Surrogate-model predictions

Compound	Method	Remark	Result
film of CaF₂(110) on GdGaO₃(100)	ML-predicted r²SCAN+rVV10	-	work per unit area to separate the interface into two free surfaces 1.62 J m-2
Fm-3m GdSb(100) on Pnma SrRuO3(010)	ML-predicted r²SCAN+rVV10	-	work per unit area to separate the interface into two free surfaces 3.45 J m-2
Pm-3m KZnF3(100) on Fdd2 Sr3As4(110)	ML-predicted r²SCAN+rVV10	-	work per unit area to separate the interface into two free surfaces 1.22 J m-2
Bi(0001) deposited on CaF₂(110)	ML-predicted r²SCAN+rVV10	this method failed a lab check: a work of adhesion's change between two substrates	reversible work per unit area to separate the interface into two free surfaces 0.24 J m-2